# Estimates from a network trained on simulations for materials that may not exist (not first-principles results)

[ML-r²SCAN+rVV10] NdScO3(100) covered by NbB(010) (remark: this method failed a lab check): work of separation = 2.29 J/m²
[ML-r²SCAN+rVV10] SrTiO3(110) covered by Bi2OS2(001) (remark: this method failed a lab check): work of separation = 0.57 J/m²
[ML-r²SCAN+rVV10] TaON(100) covered by RuSb2(010) (remark: this method failed a lab check): work of separation = 0.73 J/m²
[ML-r²SCAN+rVV10] Si(110) covered by CuAlTe2(110) (remark: this method failed a lab check): work of separation = 1.72 J/m²
[ML-r²SCAN+rVV10] GeAsSe(001) covered by Mg2Ge(110) (remark: this method failed a lab check): work of separation = 0.49 J/m²
[ML-r²SCAN+rVV10] BAs(111)A covered by ZnSe(110), lattice match 3 (remark: this method failed a lab check): work of separation = 1.01 J/m²
[ML-r²SCAN+rVV10] NaTmS2(10-14) covered by Ta5Ge3(211), lattice match 3 (remark: this method failed a lab check): work of separation = 1.27 J/m²
[ML-r²SCAN+rVV10] Fm-3m Pt(111) on P63/mmc Ho(10-11) (remark: this method failed a lab check): work of separation = 5.29 J/m²
[ML-r²SCAN+rVV10] hexagonal BN(0001) covered by Ba3In2O6(001) (remark: this method failed a lab check): work of separation = 0.38 J/m²
[ML-r²SCAN+rVV10] Pca21 HfO2(110) on Cmcm Gd3NbO7(100), fit 2 (remark: this method failed a lab check): work of separation = 2.66 J/m²
[ML-r²SCAN+rVV10] Immm RbO(011) on R-3m AgScO2(0001) (remark: this method failed a lab check): work of separation = 1.36 J/m²
[ML-r²SCAN+rVV10] ZnIn2Te4(100) covered by MnPS3(001) (remark: this method failed a lab check): work of separation = 0.14 J/m²
[ML-r²SCAN+rVV10] BaS(100) covered by TaB2(0001) (remark: this method failed a lab check): work of separation = 1.24 J/m²
[ML-r²SCAN+rVV10] HfW2(100) covered by Ba4Sb2O(001) (remark: this method failed a lab check): work of separation = 1.98 J/m²
[ML-r²SCAN+rVV10] Im-3m Li(110) on P42/mnm MgH2(101) (remark: this method failed a lab check): work of separation = 0.85 J/m²
[ML-r²SCAN+rVV10] Cu2ZnGeSe4(001) covered by AcH2(111) (remark: this method failed a lab check): work of separation = 1.76 J/m²
[ML-r²SCAN+rVV10] MoSe2(0001) covered by hexagonal MoTe2(0001) (remark: this method failed a lab check): work of separation = 0.33 J/m²
[ML-r²SCAN+rVV10] In2Ge2O7(010) covered by HfN(100) (remark: this method failed a lab check): work of separation = 2.84 J/m²
[ML-r²SCAN+rVV10] cubic C(100) covered by Nb3Sn(100) (remark: this method failed a lab check): work of separation = 4.73 J/m²
[ML-r²SCAN+rVV10] NdN(100) covered by hexagonal CdSe(10-10) (remark: this method failed a lab check): work of separation = 0.74 J/m²
[ML-r²SCAN+rVV10] Sc2O3(100) covered by tetragonal ZrO2(101) (remark: this method failed a lab check): work of separation = 1.82 J/m²
[ML-r²SCAN+rVV10] LaAlS3(110) [Pm-3m] covered by TiAl(001) (remark: this method failed a lab check): work of separation = 2.68 J/m²
[ML-r²SCAN+rVV10] KNiF3(110) covered by HfSi(001) (remark: this method failed a lab check): work of separation = 1.49 J/m²
[ML-r²SCAN+rVV10] NaInSe2(10-14) covered by Ca2ZnN2(001) (remark: this method failed a lab check): work of separation = 0.71 J/m²
[ML-r²SCAN+rVV10] NaN3(11-20) covered by MgO(100) (remark: this method failed a lab check): work of separation = 0.41 J/m²
[ML-r²SCAN+rVV10] Cu(111) covered by Cu2O(111), lattice match 2 (remark: this method failed a lab check): work of separation = 2.30 J/m²
[ML-r²SCAN+rVV10] TeO2(110) covered by SrTiO3(100) (remark: this method failed a lab check): work of separation = 1.08 J/m²
[ML-r²SCAN+rVV10] Ga2Se3(010) covered by Ca2Ta2O7(110) (remark: this method failed a lab check): work of separation = 0.76 J/m²
[ML-r²SCAN+rVV10] NiFe2O4(100) [spinel (110)] covered by PrMg2(110) (remark: this method failed a lab check): work of separation = 3.42 J/m²
[ML-r²SCAN+rVV10] Fm-3m HoS(100) on I-42d SiO2(110) (remark: this method failed a lab check): work of separation = 1.87 J/m²
[ML-r²SCAN+rVV10] BeF2(10-10) covered by BiOBr(001) (remark: this method failed a lab check): work of separation = 0.20 J/m²
[ML-r²SCAN+rVV10] SrZn2As2(0001) covered by PdHg(110) (remark: this method failed a lab check): work of separation = 1.28 J/m²